Pr₂O₂S [P3̄m1], (011̄1) slab, from the bulk band edges by ML-r2SCAN (remark: 4f levels left out) => ionisation energy 5.5 eV